Machine-learning estimates, not calculations

Task: estimate the estimated r2SCAN+rVV10 result for tetragonal zinc fluoride (110) on an orthorhombic calcium hydride (001) substrate.
Answer: ideal work of separation 1.06 J/m²

Q: What does estimated r2SCAN+rVV10 give for cubic LiGa(110) on a cubic calcium sulfide (100) substrate (remark: this method failed a lab check: work of separation)?
A: The ideal work of separation is 0.52 J/m².

Task: estimate the estimated r2SCAN+rVV10 result for cubic lithium(110) on an orthorhombic CsS(101) substrate (remark: this method failed a lab check: work of separation).
Answer: ideal work of separation 1.62 J/m²

Task: estimate the estimated r2SCAN+rVV10 result for rhombohedral PdCoO₂(0001) on a tetragonal Nb₅Ge₃(110) substrate.
Answer: ideal work of separation 5.5 J/m²

Task: estimate the estimated r2SCAN+rVV10 result for tetragonal calcium molybdate (112) on a cubic silicon(111) substrate.
Answer: ideal work of separation 1.47 J/m²

Q: What does estimated r2SCAN+rVV10 give for cubic zirconia(110) on a cubic yttrium dititanate (110) substrate?
A: The ideal work of separation is 1.89 J/m².

Task: estimate the estimated r2SCAN+rVV10 result for tetragonal tin dioxide (101) on a tetragonal KInTe₂(211) substrate.
Answer: ideal work of separation 0.93 J/m²

Task: estimate the estimated r2SCAN+rVV10 result for lithium(110)/FeB-structured titanium monosilicide (110) (remark: this method has passed no lab check, and failed one on pairs that react).
Answer: ideal work of separation 1.79 J/m²

Task: estimate the estimated r2SCAN+rVV10 result for tetragonal zirconium monosulfide (001) on a cubic holmium monosulfide (100) substrate.
Answer: ideal work of separation 0.84 J/m²

Q: What does estimated r2SCAN+rVV10 give for tetragonal tungsten disilicide (101) on a tetragonal dihafnium silicide (101) substrate?
A: The ideal work of separation is 3.91 J/m².

Task: estimate the estimated r2SCAN+rVV10 result for cubic cobalt aluminide (100) on a hexagonal Nb₃S₄(101̄0) substrate.
Answer: ideal work of separation 2.87 J/m²

Task: estimate the estimated r2SCAN+rVV10 result for Pm-3m Ba3SnO(110) on P4/mmm CoPt(001).
Answer: ideal work of separation 1.92 J/m²